The (10-1) facet of Sc5Ag4N [P-1, #2] was studied in ML-r²SCAN, where its WF equals 3.33 eV. bilayer TlGeTe3 was studied in ML-r2SCAN+rVV10 (remark: this method failed a lab check), where its work of separation equals 0.318 J/m².